compound; space group; method; shear modulus [GPa]
tetragonal Sc3NbN4; I4/mmm; ML-r2SCAN meta-GGA; 182
RbEr2CuS4; Cmcm; ML-r2SCAN meta-GGA; 36.4
hexagonal CaGaC3; P6/mmm; ML-r2SCAN meta-GGA; 77
hexagonal ScTi2; P63/mmc; ML-r2SCAN meta-GGA; 36.6
triclinic Al3Zn5Ga2Mo5O20; P1; ML-r2SCAN meta-GGA; 68
rhombohedral In2Mo3O12; R-3c; ML-r2SCAN+rVV10; 18.8
orthorhombic Ba2CaHgAs4; Imm2; ML-r2SCAN meta-GGA; 23.3
CaYPtIr; Amm2; ML-r2SCAN meta-GGA; 35.8